Estimated by a model fitted to DFT

Cmcm NiB(111) on P-4m2 Ga2AsP(100) [zincblende (110)] | ML-predicted r²SCAN+rVV10 (remark: this method failed a lab check: work of separation) | work of separation W$_{sep}$ 1.41 J m⁻²
P4/nmm ThOSe(001) on Fdd2 PdF4(100) | ML-predicted r²SCAN+rVV10 | work of separation W$_{sep}$ 1.52 J m⁻²
Yb(100) (Fm$\bar{3}$m)/CrB(010) (Cmcm) interface | ML-predicted r²SCAN+rVV10 | work of separation W$_{sep}$ 2.69 J m⁻²
Mo(110) on B-ended YB2(0001) (aluminium diboride structure) | ML-predicted r²SCAN+rVV10 (remark: this method has passed no lab check, and failed one on pairs that react) | work of separation W$_{sep}$ 6.27 J m⁻²
Ni$_{3}$N(0001) (P6$_{3}$22)/Ta$_{2}$Se(001) (P4/nmm) interface | ML-predicted r²SCAN+rVV10 | work of separation W$_{sep}$ 1.57 J m⁻²
NiGe(011) (Pnma)/Co$_{2}$Si(100) (Pnma) interface | ML-predicted r²SCAN+rVV10 | work of separation W$_{sep}$ 3.57 J m⁻²
P42/mnm CrO2(101) on I4/mmm TiH2(101) | ML-predicted r²SCAN+rVV10 | work of separation W$_{sep}$ 2.74 J m⁻²
Ti$_{3}$Al(10$\bar{1}$0) (P6$_{3}$/mmc)/RuB$_{2}$(001) (Pmmn) interface | ML-predicted r²SCAN+rVV10 | work of separation W$_{sep}$ 6.19 J m⁻²
Im-3m Na(110) on P63/mmc Zr(0001) | ML-predicted r²SCAN+rVV10 | work of separation W$_{sep}$ 1.3 J m⁻²
MoO$_{2}$(010) (P2$_{1}$/c)/K$_{3}$P(10$\bar{1}$0) (P6$_{3}$/mmc) interface | ML-predicted r²SCAN+rVV10 (remark: this method failed a lab check: work of separation) | work of separation W$_{sep}$ 0.97 J m⁻²
AlB$_{2}$(0001) (P6/mmm)/B$_{6}$As(01$\bar{1}$2) (R$\bar{3}$m) interface | ML-predicted r²SCAN+rVV10 (remark: this method failed a lab check: work of separation) | work of separation W$_{sep}$ 2.95 J m⁻²
NdCd(100) (Pm$\bar{3}$m)/Hf$_{2}$Si(211) (I4/mcm) interface | ML-predicted r²SCAN+rVV10 | work of separation W$_{sep}$ 2.63 J m⁻²
TaRu(110) (P4/mmm)/MgS(100) (Fm$\bar{3}$m) interface | ML-predicted r²SCAN+rVV10 (remark: this method failed a lab check: work of separation) | work of separation W$_{sep}$ 1.64 J m⁻²
YB$_{4}$(110) (P4/mbm)/CrB(010) (Cmcm) interface | ML-predicted r²SCAN+rVV10 | work of separation W$_{sep}$ 4.23 J m⁻²
CoSn$_{2}$(110) (I4/mcm)/PrAlO$_{3}$(0001) (R$\bar{3}$c) interface | ML-predicted r²SCAN+rVV10 (remark: this method failed a lab check: work of separation) | work of separation W$_{sep}$ 0.92 J m⁻²
Lu(0001) (P6$_{3}$/mmc)/TaN(11$\bar{2}$0) (P$\bar{6}$2m) interface | ML-predicted r²SCAN+rVV10 | work of separation W$_{sep}$ 4.1 J m⁻²
W$_{2}$B(101) (I4/mcm)/YGa$_{2}$(0001) (P6/mmm) interface | ML-predicted r²SCAN+rVV10 | work of separation W$_{sep}$ 3.41 J m⁻²
LuMg(111) (Pm$\bar{3}$m)/WS$_{2}$(0001) (P6$_{3}$/mmc) interface | ML-predicted r²SCAN+rVV10 (remark: this method failed a lab check: work of separation) | work of separation W$_{sep}$ 1.44 J m⁻²
Cu(001) on IrSi(011) (MnP structure) | ML-predicted r²SCAN+rVV10 (remark: this method has passed no lab check, and failed one on pairs that react) | work of separation W$_{sep}$ 3.09 J m⁻²
CaCN$_{2}$(01$\bar{1}$2) (R$\bar{3}$m)/BeSe(110) (F$\bar{4}$3m) interface | ML-predicted r²SCAN+rVV10 | work of separation W$_{sep}$ 1.39 J m⁻²
Pt(001) in contact with Mo$_{2}$N(101) | ML-predicted r²SCAN+rVV10 (remark: this method has passed no lab check, and failed one on pairs that react) | work of separation W$_{sep}$ 4.01 J m⁻²
HoRh(110) (Pm$\bar{3}$m)/Ir$_{3}$Si(101) (I4/mcm) interface | ML-predicted r²SCAN+rVV10 | work of separation W$_{sep}$ 4.07 J m⁻²
Co$_{2}$MnGa(100) (Fm$\bar{3}$m)/CuBS$_{2}$(101) (I$\bar{4}$2d) interface | ML-predicted r²SCAN+rVV10 (remark: this method failed a lab check: work of separation) | work of separation W$_{sep}$ 2.33 J m⁻²
MoB$_{2}$(10$\bar{1}$4) (R$\bar{3}$m)/OsAl$_{2}$(001) (I4/mmm) interface | ML-predicted r²SCAN+rVV10 (remark: this method failed a lab check: work of separation) | work of separation W$_{sep}$ 3.23 J m⁻²